Surrogate-model predictions

The first-neighbour pair formed by the Ag-on-Ga substitution and the Zr-on-Ga substitution in wurtzite GaN (P63mc) was studied in estimated HSE06, where its binding energy (positive if they attract) (Ag_Ga(-1) + Zr_Ga(+1) → Ag_Ga–Zr_Ga(0)) equals 0.66 eV.
Chlorine at an oxygen site next to rhenium in place of one zinc atom in wurtzite ZnO (P63mc) was studied in estimated HSE06, where its binding energy for Cl_O(+1) + Re_Zn(+3) → Cl_O–Re_Zn(+4) equals -1.92 eV.
Ta_int^0 in bulk 2H-WS2 was studied in estimated r2SCAN, where its migration barrier equals 1.45 eV.
C-site Zr with an adjacent C vacancy [+4] in 4H-SiC was studied in estimated HSE06, where its migration barrier equals 5.18 eV.
B on Ga's site next to Na on Ga's site in zinc-blende GaSb was studied in estimated HSE06 (remark: shallow levels aren't counted), where its -1/-2 ionization level above the VBM equals 0.17 eV.
The +1 state of Se interstitial in Ge (diamond-cubic) was studied in surrogate r2SCAN, where its migration barrier equals 1.42 eV.
Within ML-predicted r2SCAN, Sn migration by the interstitial mechanism in La2O3 (P-3m1) (hexagonal, charge +2) is found to have a migration barrier of 1.27 eV.
Within ML-HSE06, the C_Ga-Se_O pair in β-Ga2O3 (C2/m) (remark: shallow levels aren't counted) is found to have a E_C − ε(+3/+1) of 2.89 eV.
Within ML-HSE06, the Nb_Si-Zr_Si complex in α-quartz SiO2 is found to have a binding energy (positive if they attract) (Nb_Si(-1) + Zr_Si(0) → Nb_Si–Zr_Si(-1)) of 0.62 eV.
The Te-on-O substitution with the Ga_O substitutional defect as its nearest neighbour in wurtzite BeO was studied in estimated HSE06 (remark: shallow levels aren't counted), where its transition level above valence band (+1/0) equals 3.95 eV.
Within ML-estimated HSE06, the Cu_Zr-Mn_Zr pair in ZrSiO4 (I41/amd) (remark: shallow levels aren't counted) is found to have a thermodynamic charge transition level (+2/+1) from the valence band of 0.13 eV.
Within ML-predicted HSE06, substitutional W on the Hf sublattice paired with a missing O atom in HfZrO4 (Pc) (an ordered alloy) is found to have a binding energy when E_F lies at mid-gap of -0.09 eV.